Estimates from a network trained on simulations (not simulated directly)

Calculations on HfOs on ZnTe(110) with ML-r²SCAN with HSE06 band edges (remark: this method failed a lab check) yield a Schottky barrier to the valence band of 1.11 eV. Calculations on ScIr on β-Ga2O3(100) with ML-r²SCAN with HSE06 band edges (remark: this method failed a lab check) yield a Schottky barrier to the valence band of 4.11 eV. Calculations on Hf2Cu deposited on GaAs(100) with ML-r²SCAN with HSE06 band edges (remark: this method failed a lab check) yield a Schottky barrier to the valence band of 0.76 eV. Calculations on ZrC deposited on Si(100) with ML-r²SCAN with HSE06 band edges (remark: this method failed a lab check) yield a Schottky barrier to the valence band of 0.75 eV. Calculations on ScGe on ZnSe(001) with ML-r²SCAN with HSE06 band edges (remark: this method failed a lab check) yield a Schottky barrier to the valence band of 1.64 eV. With ML-r²SCAN with HSE06 band edges, we obtain for CoIn2 on 3C-SiC(001) (remark: this method failed a lab check) a Schottky barrier to the valence band of 1.66 eV. Calculations on AuGa deposited on GaP(110) with ML-r²SCAN with HSE06 band edges (remark: this method failed a lab check) yield a Schottky barrier to the valence band of 0.77 eV. With ML-r²SCAN with HSE06 band edges, we obtain for ZrB2 deposited on Si(111), with interfacial P (remark: this method failed a lab check) a Schottky barrier to the valence band of 0.77 eV. Calculations on NbAl3 on Ga2AsP(001) with ML-r²SCAN with HSE06 band edges (remark: this method failed a lab check) yield a Schottky barrier to the valence band of 0.92 eV. Calculations on YPd3 deposited on BeTe(110) with ML-r²SCAN with HSE06 band edges (remark: this method failed a lab check) yield a Schottky barrier to the valence band of 0.69 eV. Calculations on ScCu2Ga deposited on β-Ga2O3(001) with ML-r²SCAN with HSE06 band edges (remark: this method failed a lab check) yield a Schottky barrier to the valence band of 4.30 eV. With ML-r²SCAN with HSE06 band edges, we obtain for Hf2Ni deposited on AlGaN2(0001) (remark: this method failed a lab check) a Schottky barrier to the valence band of 3.14 eV. Calculations on TaRh3 deposited on BeTe(001) with ML-r²SCAN with HSE06 band edges (remark: this method failed a lab check) yield a Schottky barrier to the valence band of 0.34 eV. With ML-r²SCAN with HSE06 band edges, we obtain for Mo3S4 deposited on Ge(110) (remark: this method failed a lab check) a Schottky barrier to the valence band of 0.18 eV. Calculations on Mo2C deposited on Si(100) with ML-r²SCAN with HSE06 band edges (remark: this method failed a lab check) yield a Schottky barrier to the valence band of 0.64 eV. Calculations on VNi2Ga deposited on AlN(000-1) with ML-r²SCAN with HSE06 band edges (remark: this method failed a lab check) yield a Schottky barrier to the valence band of 3.04 eV. Calculations on NbC deposited on GaN(10-10) with ML-r²SCAN with HSE06 band edges (remark: this method failed a lab check) yield a Schottky barrier to the valence band of 2.39 eV. With ML-r²SCAN with HSE06 band edges, we obtain for PtSn2 deposited on ZnO(10-10) (remark: this method failed a lab check) a Schottky barrier to the valence band of 2.49 eV. Calculations on Mo2N deposited on ZnO(000-1) with ML-r²SCAN with HSE06 band edges (remark: this method failed a lab check) yield a Schottky barrier to the valence band of 2.21 eV. Calculations on ZrCu5 on CdS(10-10) with ML-r²SCAN with HSE06 band edges (remark: this method failed a lab check) yield a Schottky barrier to the valence band of 2.07 eV. With ML-r²SCAN with HSE06 band edges, we obtain for Pd2As deposited on Si(100), with interfacial Ca (remark: this method failed a lab check) a Schottky barrier to the valence band of 0.68 eV. With ML-r²SCAN with HSE06 band edges, we obtain for PtTe2 deposited on AlGaN2(0001) (remark: this method failed a lab check) a Schottky barrier to the valence band of 3.16 eV. Calculations on Gd deposited on 4H-SiC(000-1) with ML-r²SCAN with HSE06 band edges (remark: this method failed a lab check; 4f levels left out) yield a Schottky barrier to the valence band of 0.89 eV. Calculations on Sc5Si3 deposited on β-Ga2O3(100) with ML-r²SCAN with HSE06 band edges (remark: this method failed a lab check) yield a Schottky barrier to the valence band of 4.17 eV. Calculations on TiOs deposited on 4H-SiC(000-1) with ML-r²SCAN with HSE06 band edges (remark: this method failed a lab check) yield a Schottky barrier to the valence band of 1.45 eV. With ML-r²SCAN with HSE06 band edges, we obtain for V3Ir deposited on ZnO(0001) (remark: this method failed a lab check) a Schottky barrier to the valence band of 3.19 eV. Calculations on Mo3Si deposited on AlN(0001) with ML-r²SCAN with HSE06 band edges (remark: this method failed a lab check) yield a Schottky barrier to the valence band of 3.09 eV. With ML-r²SCAN with HSE06 band edges, we obtain for Cu3Se2 deposited on InP(100) (remark: this method failed a lab check) a Schottky barrier to the valence band of 0.92 eV. With ML-r²SCAN with HSE06 band edges, we obtain for ZrSi2 deposited on GaN(000-1) (remark: this method failed a lab check) a Schottky barrier to the valence band of 2.62 eV. Calculations on Nb3Pt deposited on Si(100), with interfacial Pd with ML-r²SCAN with HSE06 band edges (remark: this method failed a lab check) yield a Schottky barrier to the valence band of 0.62 eV. Calculations on HfSn deposited on InAlAs2(001) with ML-r²SCAN with HSE06 band edges (remark: this method failed a lab check) yield a Schottky barrier to the valence band of 0.92 eV. Calculations on LaC2 deposited on GaN(000-1) with ML-r²SCAN with HSE06 band edges (remark: this method failed a lab check) yield a Schottky barrier to the valence band of 2.16 eV.